A fitted model's guesses for possibly hypothetical materials (not simulated directly):

Formula & Symmetry & Theory & Remark & Result \\
\hline
Cs$_{6}$Rb$_{12}$Al$_{2}$Bi$_{3}$Sb$_{5}$ & Fmmm & ML-r2SCAN+rVV10, quasi-harmonic to first order & - & mean linear thermal expansion at 300 K by r2SCAN 30.4 10⁻⁶/K \\
melt-quenched amorphous N$_{54}$O$_{46}$ (2.911 g/cm3) & - & ML-r2SCAN+rVV10 & a learned potential made the glass & formation energy -0.20 eV/atom \\